Within ML-r2SCAN with HSE06 band edges, Au3In on O-terminated diamond(110) (remark: this method failed a lab check) is found to have an E_c − E_F at the interface of 3.19 eV. YNi on AlGaAs2(001) was studied in ML-r2SCAN with HSE06 band edges (remark: this method failed a lab check), where its E_c − E_F at the interface equals 0.56 eV.